Values estimated by a neural network for known or invented materials (not first-principles results).

When BaMn3(CO3)4 (space group R32) is calculated with ML-r2SCAN+U, the hole effective mass in the ab plane is 5.8 m_0.

When BaMgPF (space group P4/nmm) is calculated with ML-r2SCAN, the hole effective mass in the ab plane is 0.68 m_0.

We ran ML-r2SCAN+rVV10 on Br2CsTl (space group R3) and found that its hole effective mass in the ab plane is 2.08 m_0.

We ran ML-r2SCAN on GdO2SeY (space group P3m1) and found that its hole effective mass in the ab plane is 0.66 m_0.

When Bi2GeSe4 (space group R-3m) is calculated with ML-r2SCAN+rVV10, the hole effective mass in the ab plane is 0.307 m_0.

We ran ML-r2SCAN on Cs2SiH5F (space group I4mm) and found that its hole effective mass in the ab plane is 1.26 m_0.

When Cs3Tl5Br8 (space group R-3m) is calculated with ML-r2SCAN+rVV10, the hole effective mass in the ab plane is 0.82 m_0.

When K2O12PbTe3 (space group R-3m) is calculated with ML-r2SCAN, the hole effective mass in the ab plane is 5.7 m_0.

We ran ML-r2SCAN on Al3LuO6 (space group P63/m) and found that its hole effective mass in the ab plane is 5.3 m_0.

When NaPd2S3 (space group P-3m1) is calculated with ML-r2SCAN, the hole effective mass in the ab plane is 2.35 m_0.

When CdMnSe4Sr2 (space group I-42m) is calculated with ML-r2SCAN+rVV10, the hole effective mass in the ab plane is 1.95 m_0.

We ran ML-r2SCAN on O6Pt2Ti (space group P42/mnm) and found that its hole effective mass in the ab plane is 2.21 m_0.

We ran ML-r2SCAN+rVV10 on Ag3I8K5 (space group R-3m) and found that its hole effective mass in the ab plane is 1.90 m_0.

When GdK3O8Pa2 (space group P-3m1) is calculated with ML-r2SCAN, the hole effective mass in the ab plane is 2.60 m_0.

We ran ML-r2SCAN on HgO6Sb2 (space group P321) and found that its hole effective mass in the ab plane is 5.8 m_0.

We ran ML-r2SCAN on Zn(NH2)F (space group I4mm) and found that its hole effective mass in the ab plane is 2.03 m_0.

When Fr3Sc2(PO4)3 (space group R-3) is calculated with ML-r2SCAN+U, the hole effective mass in the ab plane is 9.7 m_0.

When Ca6Mn2O17Rb2Ru2 (space group I-4) is calculated with ML-r2SCAN+U, the hole effective mass in the ab plane is 11.3 m_0.

When AlNaNi2Se4 (space group I-42m) is calculated with ML-r2SCAN+rVV10, the hole effective mass in the ab plane is 1.82 m_0.

We ran ML-r2SCAN+rVV10 on Br2ClFH2In2 (space group P63mc) and found that its hole effective mass in the ab plane is 2.58 m_0.

When BiO8P2Sr (space group P-3) is calculated with ML-r2SCAN, the hole effective mass in the ab plane is 5.9 m_0.

We ran ML-r2SCAN on barium hexafluorogermanate (space group R-3) and found that its hole effective mass in the ab plane is 8.0 m_0.

We ran ML-r2SCAN+rVV10 on NaClO2 (space group P42/ncm) and found that its hole effective mass in the ab plane is 3.4 m_0.

When Cl2Cs2S2U (space group I4/mmm) is calculated with ML-r2SCAN+rVV10, the hole effective mass in the ab plane is 2.15 m_0.

We ran ML-r2SCAN on Ba2NaNpO6 (space group I4/m) and found that its hole effective mass in the ab plane is 3.4 m_0.

When Au3Mg11N17Ta4 (space group P63/m) is calculated with ML-r2SCAN, the hole effective mass in the ab plane is 1.58 m_0.

When AlFrO8S2 (space group P-3) is calculated with ML-r2SCAN, the hole effective mass in the ab plane is 5.1 m_0.

We ran ML-r2SCAN+U on HfMnO6Ta (space group P42nm) and found that its hole effective mass in the ab plane is 5.4 m_0.

We ran ML-r2SCAN+rVV10 on I3KTl2 (space group I4/mmm) and found that its hole effective mass in the ab plane is 0.50 m_0.

When P12Sn7Sr (space group R-3) is calculated with ML-r2SCAN, the hole effective mass in the ab plane is 0.69 m_0.

When GdO8Rb3Sb2 (space group P-3m1) is calculated with ML-r2SCAN, the hole effective mass in the ab plane is 6.4 m_0.

We ran ML-r2SCAN+rVV10 on FrO4Y (space group P4/nbm) and found that its hole effective mass in the ab plane is 1.48 m_0.